According to an ML model of a learned potential, a-S$_{31}$Ge$_{30}$Se$_{21}$Ga$_{18}$ has a density ρ of 4.05 g cm⁻³.
At the ML-r2SCAN+rVV10 with HSE06 band edges level, a trigonal PtS$_{2}$(0001)/cubic RbCl(100) junction shows a valence band step from RbCl to PtS$_{2}$ of 1.34 eV.
According to ML-HSE, Ac2Y4Ti6O21 (Fd-3m) has an ε$_{∞}$ of 4.86.
At the ML-r2SCAN+rVV10 level, TiSi$_{2}$(021) (Cmcm) grown on orthorhombic PtSi(101) (remark: this method failed a lab check) shows an interfacial work of separation of 2.72 J/m^2.
According to ML-r²SCAN, Ca$_{3}$Cu on top of amorphous HfO$_{2}$ (remark: a learned potential made the glass; this method failed a lab check) has an effective work function (EWF) of 3.25 eV.
According to ML-r2SCAN+rVV10, a-Te$_{66}$Zr$_{27}$In$_{7}$ (remark: a learned potential made the glass) has a density ρ of 5.60 g cm⁻³.
According to ML-r2SCAN+rVV10, C$_{9}$H$_{21}$Bi (Pc) has a valence-band hole effective mass of 3.4 m0.
According to ML-r2SCAN+rVV10, a-Ta$_{2}$O$_{5}$-Y$_{2}$O$_{3}$-SrO (37.4 mol% SrO and 21.1 mol% Y$_{2}$O$_{3}$, balance Ta$_{2}$O$_{5}$) (remark: a learned potential made the glass) has a Young's modulus of elasticity of 85 GPa.
At the ML-r²SCAN level, the (001) facet of Ti$_{4}$Sr$_{3}$MgO$_{12}$ (P4/mmm) shows a surface formation energy of 1.21 J/m^2.
According to ML-HSE06 with spin–orbit coupling, In0.375Ga0.625As/In0.9375Ga0.0625As0.1875P0.8125 on InP(001) (remark: this method failed a lab check) has a conduction band step from In$_{0.375}$Ga$_{0.625}$As to In$_{0.9375}$Ga$_{0.0625}$As$_{0.1875}$P$_{0.8125}$ of 0.21 eV.
According to ML-r2SCAN+rVV10, amorphous Ir64Ga36 oxide (remark: a learned potential made the glass) has a Young's modulus of elasticity of 88 GPa.
According to ML-r2SCAN+rVV10, the (01$\bar{1}$3) facet of Zn$_{2}$Ca$_{4}$As$_{2}$Se$_{3}$ (P$\bar{3}$m1) has a surface formation energy of 0.72 J/m^2.
At the ML-r²SCAN level, SrTeO$_{4}$ (Pbcm) shows an average electron effective mass of 0.53 m0.
According to ML-r²SCAN, the (10$\bar{1}$2) facet of Sr$_{3}$Si$_{6}$O$_{9}$N$_{4}$ (P3) has an IP of 5.44 eV.
According to ML-r2SCAN+rVV10, amorphous Si72Al28 oxynitride with 33% N (remark: a learned potential made the glass) has a Young's modulus of elasticity of 141 GPa.
According to ML-r2SCAN+rVV10, LiAl4Sb4I (Pmn21) has a valence-band hole effective mass of 0.57 m0.
According to ML-DD-RSH-CAM, a F dopant on a S site in SnZnCu$_{2}$S$_{4}$ (I$\bar{4}$) (remark: further charges may be stable) has an E(0/-) - E$_{VBM}$ of 1.57 eV.
According to ML-r²SCAN, W$_{2}$Ho$_{3}$ (R$\bar{3}$) has a bulk elastic modulus of 81 GPa.
According to ML-r²SCAN, ZnCuPdLa (P6/mmm) has a shear modulus of 28.3 GPa.
According to ML-r2SCAN+rVV10, KRh4Ge3 (Pnnm) has a shear modulus of 44.8 GPa.
According to ML-r2SCAN+rVV10, C$_{8}$H$_{5}$Cl$_{3}$FNO (P$\bar{1}$) has a predicted bandgap energy of 3.37 eV.
According to ML-HSE, Hf$_{2}$InCsO$_{6}$ (Cmcm) has a predicted bandgap energy of 5.01 eV.
At the ML-r²SCAN level, the (10$\bar{1}$0) facet of Re$_{2}$WC$_{2}$ (P6$_{3}$/mmc) shows a work function Φ of 5.10 eV.
According to ML-r²SCAN, a neutral Pd vacancy in PdMnTi$_{2}$Sb$_{2}$ (R3m) (palladium chemical potential at its upper limit) has a formation energy E$_{f}$ of 1.71 eV.
At the ML-HSE level, an O dopant on a Se site in ScSbSe$_{3}$ (P2$_{1}$/m) (remark: further charges may be stable) shows an E(0/-) - E$_{VBM}$ of 1.13 eV.
According to ML-r²SCAN, ZnCdHf (R$\bar{3}$m) has a shear modulus of 50 GPa.
At the ML model of a learned potential level, amorphous As37Te63 shows a density ρ of 5.49 g cm⁻³.
At the ML-r2SCAN+rVV10 with HSE06 band edges level, a 4H-CdBr$_{2}$(0001) [4H polytype]/zinc-blende MgS(110) junction shows a valence band step from MgS to CdBr$_{2}$ of -0.88 eV.
According to ML-r2SCAN+rVV10, a neutral vacant Sb site in NaSbAs2O8 (No. 12) (Sb-rich) has a formation energy E$_{f}$ of 11.24 eV.
At the ML-r²SCAN level, Mg2AlSi2P5 (P1) shows a bulk elastic modulus of 79 GPa.
According to ML-HSE06 with spin–orbit coupling, the MgSeTe (37.5% Te)–HgMgSe (25% Hg) heterointerface on a (001) Hg$_{0.25}$Mg$_{0.75}$Se substrate (remark: this method failed a lab check) has a valence band step from Hg$_{0.25}$Mg$_{0.75}$Se to MgSe$_{0.625}$Te$_{0.375}$ of 0.38 eV.
At the ML-r²SCAN level, Mo$_{2}$SnNi$_{16}$Co$_{6}$Sc$_{18}$ (Pm) shows a bulk elastic modulus of 120 GPa.